Rough figures, taken from calculations and perturbed at random

crystal & symmetry & system & theory & remark & result \\
\hline
monoclinic HfO2 & P21/c & 1NN complex of an extra F atom between lattice sites with Mg at a site normally held by Hf & approximate HSE06 & Mg_Hf–F_i(-1) can rearrange into a lower defect; Mg_Hf–F_i can rearrange into a lower defect; the host may rearrange around F_i(0); F_i can rearrange into a lower defect & charge-neutral pair binding energy -0.11 eV \\
4H-SiC & P63mc & Ti on Si's site next to interstitial F & approximate HSE06 & - & position of the +1/-1 level above the VBM 1.27 eV \\
α-quartz SiO2 & - & single H interstitial in the first coordination shell of S occupying one O site & approximate HSE06 & - & thermodynamic charge transition level (+1/-1) from the valence band 5.63 eV \\
diamond cubic Si & - & Ge_Si-V_Si complex & approximate HSE06 & - & charge-neutral pair binding energy 0.64 eV \\
wurtzite GaN & P63mc & B-on-Ga substitution immediately neighbouring substitutional B on the Ga site & approximate HSE06 & - & binding energy of the complex formed via B_Ga(0) + B_Ga(0) → B_Ga–B_Ga(0) -0.24 eV \\
quartz-type GeO2 & - & interstitial S in the +2 charge state & approximate r2SCAN & - & energy barrier for diffusion (excluding formation) (in all three dimensions) 0.79 eV \\
diamond-cubic Ge & - & Bi_Ge-In_Ge complex & approximate HSE06 & - & charge-neutral pair binding energy 1.09 eV \\
cubic Y2O3 & - & Hf_Y-Si_Y complex & approximate HSE06 & - & neutral binding energy 0.94 eV \\
Hf0.5Zr0.5O2 in hafnia's polar orthorhombic form, with Hf and Zr in alternate (001) planes & - & N_O-V_O complex & approximate HSE06 & a level of N_O–v_O may be missing & (-2/-3) level measured from the valence band maximum 5.28 eV \\
GaSb & F-43m & migration of interstitial nickel, zinc-blende, charge 0 & approximate HSE06 & - & long-range migration barrier (in all three dimensions) 0.82 eV \\
monoclinic ZrO2 & P21/c & F_O-N_O pair & approximate HSE06 & F_O–N_O(+5) may not be converged & transition level for +5/+3 relative to the VBM 1.67 eV \\
bixbyite In2O3 & - & nearest-neighbor pair of substitutional Sn on the In sublattice and Ga substituting for In & approximate HSE06 & - & neutral binding energy -0.54 eV \\
β-Ga2O3 & - & C_O substitutional defect directly beside Ge occupying one Ga site & approximate HSE06 & - & 0/-1 level, VBM-referenced 3.13 eV \\
litharge-type SnO & - & N on O's site next to Na on Sn's site & approximate HSE06 & - & complex binding energy with E_F at the conduction band's bottom -0.66 eV \\
β-Si3N4 & - & O-on-N substitution in the first coordination shell of the C-on-Si substitution & approximate HSE06 & - & binding energy of the pair in charge state +1 1.89 eV \\
corundum (Al2O3) & - & C_O-Ge_Al pair & approximate HSE06 & - & position of the 0/-1 level above the VBM 3.9 eV \\
zinc-blende InP & - & O on P's site next to a vacancy of In & approximate HSE06 & O_P–v_In(+4) can rearrange into a lower defect; the host may rearrange around O_P–v_In(+4); O_P–v_In(+2) can rearrange into a lower defect; O_P–v_In can rearrange into a lower defect; the host may rearrange around O_P–v_In(+2); at or just beyond a band edge in HSE06 & transition level above valence band (+4/+2) -0.03 eV \\
zinc-blende GaAs & - & B on Ga's site next to Si on As's site & approximate HSE06 & B_Ga–Si_As(-1) can rearrange into a lower defect & pair binding energy for a Fermi level at mid-gap 0.23 eV \\